Estimated by a model fitted to DFT

Within ML-estimated HSE06, the complex formed by substitutional strontium on the hafnium site and manganese in an interstitial position in orthorhombic HfO₂ (space group Pca2₁, orthorhombic) is found to have a binding energy of the complex (> 0 is attractive) for (Sr_Hf-Mnᵢ) (q = +3) from Sr_Hf (q = -1) + Mnᵢ (q = +4) of 2.09 eV.
Within surrogate HSE06, the complex formed by substitutional indium on the gallium site and substitutional strontium on the gallium site in wurtzite GaN is found to have a binding energy of the complex (> 0 is attractive) for neutral defects of -0.02 eV.
The complex formed by substitutional arsenic on the oxygen site and substitutional magnesium on the titanium site in anatase O₂Ti (space group I4₁/amd, tetragonal) was studied in surrogate HSE06, where its binding energy of the complex (> 0 is attractive) for neutral defects equals 3.54 eV.
The complex formed by nitrogen in an interstitial position and nickel in an interstitial position in c-In₂O₃ was studied in ML-estimated HSE06, where its binding energy of the complex (> 0 is attractive) for (Nᵢ-Niᵢ) (q = 0) from Nᵢ (q = -1) + Niᵢ (q = +1) equals 1.21 eV.
Within ML-HSE06, the complex formed by substitutional silicon on the arsenic site and substitutional strontium on the gallium site in zinc blende AsGa is found to have a binding energy of the complex (> 0 is attractive) for (Si_As-Sr_Ga) (q = -2) from Si_As (q = -1) + Sr_Ga (q = -1) of -0.55 eV.
Within ML-estimated HSE06, Be on Ga's site next to interstitial Ni in β-Ga2O3 (space group C2/m) is found to have a binding energy of the complex (> 0 is attractive) for EF at the CBM of 0.58 eV.
S on C's site next to Sb on Si's site in 4H-SiC (space group P63mc) was studied in ML-HSE06, where its binding energy of the complex (> 0 is attractive) for (S_C-Sb_Si) (q = 0) from S_C (q = 0) + Sb_Si (q = +1) + e⁻ equals 0.65 eV.
Within estimated HSE06, the complex formed by substitutional carbon on the oxygen site and fluorine in an interstitial position in alpha-Al₂O₃ (space group R3̄c, rhombohedral) is found to have a binding energy of the complex (> 0 is attractive) for (C_O-Fᵢ) (q = +5) from C_O (q = +4) + Fᵢ (q = +1) of 4.03 eV.
Within ML-HSE06, the complex formed by substitutional iron on the zinc site and substitutional sulfur on the oxygen site in wurtzite OZn is found to have a binding energy of the complex (> 0 is attractive) for (Fe_Zn-S_O) (q = 0) from Fe_Zn (q = 0) + S_O (q = 0) of 0.12 eV.
Within ML-predicted HSE06, the complex formed by chlorine in an interstitial position and cobalt in an interstitial position in monoclinic O₂Zr is found to have a binding energy of the complex (> 0 is attractive) for neutral defects of 1.01 eV.
The complex formed by antisite aluminum on the nitrogen sublattice and substitutional zirconium on the aluminum site in wurtzite AlN (space group P6₃mc, hexagonal) was studied in ML-HSE06, where its binding energy of the complex (> 0 is attractive) for (Al_N-Zr_Al) (q = -1) from Al_N (q = -1) + Zr_Al (q = 0) equals 2.13 eV.
The complex formed by substitutional magnesium on the silicon site and substitutional strontium on the silicon site in orthorhombic N₂OSi₂ (space group Cmc2₁, orthorhombic) was studied in ML-HSE06, where its binding energy of the complex (> 0 is attractive) for (Mg_Si-Sr_Si) (q = -3) from Mg_Si (q = -2) + Sr_Si (q = -1) equals -0.52 eV.